Approximate values: calculated results with some random noise added.

For a system consisting of O(i) migration in Ge (neutral) (remark: At the highest saddle the closed shell isn't the lowest electronic state), the approximate DFT-HSE06 migration barrier (in all three dimensions) is about 2.1 eV.
Method: approximate DFT-r2SCAN; property: activation energy of diffusion; structure: vacancy-mediated chromium diffusion on the copper sublattice in Cu; value: 1.26 eV.
The approximate DFT-r2SCAN prediction for the transition level above valence band (0/-1) of indium-site magnesium in cubic In2O3 is about 0.06 eV.
Estimated transition level below conduction band (+1/-1) for interstitial H next to interstitial O in cubic Y2O3 (Ia-3) (approximate DFT-HSE06): 4.2 eV.
The transition level below conduction band (0/-1) that approximate DFT-HSE06 assigns to the vacancy–nitrogen complex (Va(O)–N(O)) in cubic Sc2O3 (Ia-3, No. 206) is 0.88 eV.
The value we adopt for the approximate HSE06+SOC hole barrier from the first layer into the second of the junction between InAs0.625P0.375 and InAs on GaSb(110) is 0.1 eV.
In the case of the boron–boron complex (B(Si)–B(Si)) in 3C-SiC, the binding energy (positive if they attract) (Fermi level at the valence band's top) from approximate DFT-HSE06 is 1.00 eV.
The free energy of segregation to grain boundaries obtained with approximate DFT-r2SCAN for Li dissolved in Mo at 600 K is about -0.71 eV.
The table lists the approximate DFT-HSE06 transition level above valence band (+3/+2) for the phosphorus–nitrogen complex (P(Si)–N(O)) in zircon-type ZrSiO4 (remark: the host may rearrange around N_O–P_Si(+3)) as 1.3 eV.
For the junction between InP and In0.8125Al0.1875P on InP(110), we find the approximate HSE06+SOC electron barrier from the first layer into the second to be about 0.33 eV.
Approximate DFT-HSE06 | interstitial Li at the Si0.5Ge0.5/Si(111) interface (1.95×10¹⁴ atoms/cm²) (remark: the alloy is an ordered stand-in) | segregation energy (from the interior of Si) | about -0.03 eV
The electron barrier obtained with approximate r²SCAN+rVV10 with HSE06 band edges for P63/mmc V2AlC(0001) on I41/a SrAu2O4(110) (remark: this method failed a lab check: a barrier's change between two metals on one substrate) is about 1.68 eV.
The entry for Al(i) migration in HfO2 (hafnium oxide) (P2_1/c, No. 14, monoclinic, +3 charge state) records the approximate DFT-r2SCAN upper bound on the migration barrier (in all three dimensions) as 2.4 eV.
For reference, the approximate DFT-r2SCAN energy relative to the main interface site (in place of Ge, in the interior of Si0.5Ge0.5) for As in place of Ge or Si at the interface of Si0.5Ge0.5 on Si(001) (1.69×10¹⁴ per cm²) (remark: the alloy is an ordered stand-in) is about 0.09 eV.
Q: What is the approximate DFT-r2SCAN energy relative to the main interface site (as an interstitial, in the interface) for H as an interstitial at the interface of In0.5Ga0.5P on GaAs(001) (1.56×10¹⁴ per cm²)? A: about -0.03 eV.
Going by approximate DFT-HSE06, the transition level below conduction band (-1/-3) for the titanium–germanium complex (Ti(Si)–Ge(Si)) in beta-Si3N4 (P6_3/m, No. 176) (remark: Ge_Si–Ti_Si(-3) has rearranged away from the named sites; some electrons of Ge_Si–Ti_Si(-3) may be the host's own) should be 0.78 eV.
Checked the approximate PBE0 transition level above valence band (0/-1) for the nitrogen–nitrogen complex (N(O)–N(O)) in α-Al2O3 and got about 3.9 eV.
